Neural-network predictions for known or invented materials (not first-principles results):

[ML-r2SCAN] Ir3AlSi3 (space group P41): bulk modulus = 221 GPa
[ML-r2SCAN+U] monoclinic Ca₃MoO₆ (space group C2/c): bulk modulus = 117 GPa
[ML-r2SCAN] Ca2NiGaGe4 (space group Amm2): bulk modulus = 70 GPa
[ML-r2SCAN] triclinic BaBe₃CdAs₂O₁₀ (space group P-1): bulk modulus = 97 GPa